Properties predicted by machine learning for real and hypothetical materials (not first-principles results):

Calculations on a Co2AlSi2(11-20) [P-3m1]/LiZnP(110) [F-43m] junction, coincidence cell 2 with ML-r²SCAN+rVV10 (remark: this method failed a lab check) yield an ideal work of separation (W_sep) of 1.57 J/m^2. With ML-r²SCAN+rVV10, we obtain for amorphous TiO2–Ta2O5–HfO2 (88.4 mol% TiO2, 5.3 mol% Ta2O5, 6.3 mol% HfO2) (remark: a learned potential made the glass) a density of 4.82 g/cm3. With ML-r²SCAN with HSE06 band edges, we obtain for a Cl-on-Se substitution in Se1 Zn1 (P3m1, no. 156) (Δμ at the growth limit of lowest defect ΔHf) (remark: further charges may be stable) a formation energy ΔEf with the Fermi level at the center of the bandgap of 0.23 eV. With ML-r2SCAN, we obtain for Ca1 La1 Y14 (Amm2, no. 38) a ΔEf of 0.06 eV atom⁻¹.